amorphous zirconium yttrium silicon lanthanum oxynitride (Zr0.57Y0.17Si0.16La0.1O0.972N0.596) was studied in ML-r2SCAN with HSE06's shift (remark: a learned potential made the glass; this method failed a lab check), where its predicted Tauc gap equals 3.47 eV.
Within ML-r2SCAN with HSE06's shift, amorphous Te0.37Ge0.28Se0.28Ga0.07 (remark: a learned potential made the glass; this method failed a lab check) is found to have a predicted Tauc gap of 0.77 eV.
amorphous Si0.66P0.21Mg0.13O1.97 was studied in ML-r2SCAN with HSE06's shift (remark: a learned potential made the glass; this method failed a lab check), where its predicted Tauc gap equals 7.30 eV.
amorphous silicon magnesium oxynitride (Si0.93Mg0.07O0.809N0.747) was studied in ML-r2SCAN with HSE06's shift (remark: a learned potential made the glass; this method failed a lab check), where its predicted Tauc gap equals 5.17 eV.
Within ML-r2SCAN with HSE06's shift, amorphous lanthanum silicon hafnium oxynitride (La0.57Si0.24Hf0.19O0.686N0.686) (remark: a learned potential made the glass; this method failed a lab check) is found to have a predicted Tauc gap of 3.32 eV.
Within ML-r2SCAN with HSE06's shift, amorphous Si79Zr21 oxynitride with 35% N (remark: a learned potential made the glass; this method failed a lab check) is found to have a predicted Tauc gap of 3.99 eV.
amorphous Te0.78La0.22O1.89 was studied in ML-r2SCAN with HSE06's shift (remark: a learned potential made the glass; this method failed a lab check), where its predicted Tauc gap equals 3.72 eV.
amorphous Sb0.6S0.28Si0.12 was studied in ML-r2SCAN with HSE06's shift (remark: a learned potential made the glass; this method failed a lab check), where its predicted Tauc gap equals 0.45 eV.
Within ML-r2SCAN with HSE06's shift, amorphous Si0.56P0.2Zr0.21Mg0.03O2.07 (remark: a learned potential made the glass; this method failed a lab check) is found to have a predicted Tauc gap of 6.01 eV.
amorphous Se0.76Te0.16P0.08 was studied in ML-r2SCAN with HSE06's shift (remark: a learned potential made the glass; this method failed a lab check), where its predicted Tauc gap equals 1.11 eV.
Within ML-r2SCAN with HSE06's shift, amorphous La42Hf40Ta18 oxide (remark: a learned potential made the glass; this method failed a lab check) is found to have a predicted Tauc gap of 5.19 eV.
amorphous silicon boron zinc oxynitride (Si0.86B0.08Zn0.06O0.518N0.921) was studied in ML-r2SCAN with HSE06's shift (remark: a learned potential made the glass; this method failed a lab check), where its predicted Tauc gap equals 4.63 eV.
amorphous W65Ba18Si17 oxide was studied in ML-r2SCAN with HSE06's shift (remark: a learned potential made the glass; this method failed a lab check), where its predicted Tauc gap equals 4.32 eV.
amorphous Hf78Ta22 oxide was studied in ML-r2SCAN with HSE06's shift (remark: a learned potential made the glass; this method failed a lab check), where its predicted Tauc gap equals 4.99 eV.
Within ML-r2SCAN with HSE06's shift, amorphous Se0.49Sb0.26Ge0.25 (remark: a learned potential made the glass; this method failed a lab check) is found to have a predicted Tauc gap of 0.85 eV.
amorphous Fe41W30Co29 oxide was studied in ML-r2SCAN with HSE06's shift (remark: a learned potential made the glass; this method failed a lab check), where its predicted Tauc gap equals 3.95 eV.